Estimates, from a fitted model

# ML-estimated atomic volume Ω [Å³/atom]; ML-estimated coefficient of thermal conductivity [W/(cm K)]
Ca2MgSb2 | 30, 0.0150
Fe2Pd | 13.3, 0.63
FeHCl | 14.7, 0.0380
SrCa2Zn3Ge3O12 | 13.8, 0.0242
AgP0.9S0.1O3 | 13.0, 0.0100
TiPb2Se2IO7F | 16.8, 0.0082
K0.02Li0.98FeMo2O8 | 13.7, 0.0247
K3Al3Si7S20 | 23, 0.0135
CaEr2Te4 | 33, 0.0131
SbBrOF8 [Pna2_1, No. 33] | 15.6, 0.0098
Ca5Ge2O13Si2 [P2_1/c, No. 14] | 13.4, 0.0237
K2GeSe4 | 31, 0.0081
Na2Ca5H5O12 [P-1, No. 2] | 11.9, 0.0396
LiAg7 | 16.7, 2.56
TlH2In6S4Cl4N2 | 22, 0.0113
Ca2LaAg5S6 | 22, 0.0053